Neural-network predictions for materials that may not exist

I4/m Ti5Se4(100) on Pnma Sb2S3(100) / ML-r2SCAN+rVV10 with HSE06 band edges (remark: this method failed a lab check) / n-type Schottky barrier height 0.29 eV
Ta2C (10-10) deposited on ZnFe2O4 (100) / ML-r2SCAN+rVV10 with HSE06 band edges (remark: this method failed a lab check) / n-type Schottky barrier height 0.91 eV
WC (10-10) deposited on triclinic HfZrO4 (110) [baddeleyite (110)] / ML-r2SCAN+rVV10 with HSE06 band edges (remark: this method failed a lab check) / n-type Schottky barrier height 2.23 eV
Pt (110) deposited on ZnIn2Te4 (100) / ML-r2SCAN+rVV10 with HSE06 band edges (remark: this method failed a lab check) / n-type Schottky barrier height 1.05 eV
TiN (100) deposited on KSnAs (10-10) / ML-r2SCAN+rVV10 with HSE06 band edges (remark: this method failed a lab check) / n-type Schottky barrier height 0.77 eV
Pm-3n Nb3Sn(111) on Fd-3m C(111) / ML-r2SCAN+rVV10 with HSE06 band edges (remark: this method failed a lab check) / n-type Schottky barrier height 4.03 eV
rock-salt NbN (100) deposited on La2Pd2O5 (110) / ML-r2SCAN+rVV10 with HSE06 band edges (remark: this method failed a lab check) / n-type Schottky barrier height 0.68 eV
Zr2Ni (101) deposited on MoSe2 (0001) / ML-r2SCAN+rVV10 with HSE06 band edges (remark: this method failed a lab check) / n-type Schottky barrier height 0.56 eV
Fm-3m Pb(110) on Pnma LaCrO3(110) / ML-r2SCAN+rVV10 with HSE06 band edges (remark: this method failed a lab check) / n-type Schottky barrier height 1.91 eV
NbRu (110) deposited on zinc-blende BN (110) / ML-r2SCAN+rVV10 with HSE06 band edges (remark: this method failed a lab check) / n-type Schottky barrier height 3.17 eV
TaO2 (100) deposited on CuNbO3 (110) / ML-r2SCAN+rVV10 with HSE06 band edges (remark: this method failed a lab check) / n-type Schottky barrier height 0.34 eV
P21/m HfTe3(001) on Pmn21 Cu3PSe4(010) / ML-r2SCAN+rVV10 with HSE06 band edges (remark: this method failed a lab check) / n-type Schottky barrier height 0.70 eV